This document contains no calculations or measurements, only machine-learned estimates of what each named method would give. Some random noise has been added.

Method: ML-r2SCAN; property: segregation energy (negative when the best interface site is more stable than a site inside the semiconductor); structure: the Rh2Sb/Si(001) heterointerface hosting interstitial W (remark: an idealized interface); value: -1.8 eV.
In ML-r2SCAN+rVV10, the relaxed work of adhesion associated with Rh(111) in contact with Ga2O3(010) (β-gallia structure) across an interface containing C at a dose of 7.3e14 cm^-2 (remark: this method failed a lab check: a work of adhesion's change between two substrates) is about 1.9 J/m2.
Result for interstitial Al in the first coordination shell of N on the Ge sublattice in Ge, ML-HSE06 level, neutral-pair binding energy: 3.35 eV.
With exchange and correlation described by ML-HSE06, the defect-pair binding energy (all species neutral, positive for attraction) for Mo occupying one Si site paired with an extra Ru atom between lattice sites at nearest-neighbour distance in Si (Fd-3m) is 1.9 eV.
System: the nearest-neighbour configuration of Ta occupying one Cd site and a single Cr atom replacing Cd in CdTe (F-43m); functional: ML-HSE06; defect-pair binding energy (all species neutral, positive for attraction): 0.36 eV.
